A fitted model's guesses for materials that may not exist (not simulated directly):

We ran ML-HSE06 on trigonal InTiTaO6 (space group P-31c, trigonal) and found that its ε_inf is 4.70.

We ran ML-r²SCAN on spinel Mg2SiO4 (remark: without LO-TO splitting) and found that its top zone-centre optical mode is 887 cm⁻¹.

When the single-layer GaTe/TiS2 interface is calculated with ML-r2SCAN+rVV10 with HSE06 band edges (remark: this method failed a lab check), the electron injection barrier is 1.81 eV.

We ran ML-r²SCAN on orthorhombic Sn9B2C4Br8 (space group Cmcm, orthorhombic) and found that its hole effective mass is 0.86 m₀.

When a neutral O vacancy in Tl3Ta4O14 (space group C2) (O-rich) is calculated with ML-r²SCAN, the E_form is 0.24 eV.

When Im-3m Nb(110) on P63mc ZnS(0001)A [4H polytype], fit 2 is calculated with ML-r2SCAN+rVV10 (remark: this method failed a lab check), the separation work is 2.49 J/m^2.

When vacancy-mediated copper self-diffusion in tetragonal YCu2O2 (space group I41/amd, tetragonal) (ion charge: 1, path: the easiest) is calculated with ML-r2SCAN on a learned potential's paths, the activation barrier for hopping is 0.50 eV.

We ran ML-r²SCAN on monoclinic TaO(PO4) (space group Cc, monoclinic) (remark: without LO-TO splitting) and found that its top zone-centre optical mode is 1184 cm⁻¹.

We ran ML-RPBE on the (2 2 1) cubic Co2AlGe surface (space group Fm-3m, cubic) and found that its energy of adsorption of OOH (GGA-RPBE) is 2.89 eV.

When the single-layer antimonene/Ta(111) interface is calculated with ML-r2SCAN+rVV10, the unrelaxed interfacial cleavage energy is 5.26 J/m^2.

We ran ML-r²SCAN on trigonal Cs2Ca4SiAs2 (space group P-3m1, trigonal) (for T = 300 K) and found that its monoisotopic lattice thermal conductivity is 1.64 W/(m·K).

When the (10-14) surface of ZnSiO3 (space group R-3) (from the bulk band edges) is calculated with ML-HSE06, the ionization potential is 8.79 eV.